ML-r2SCAN meta-GGA gives Hf₃O₃P₂ (Cm) (evaluated at temperature T = 300 K) a median heat-carrier lifetime of 37.6 ps.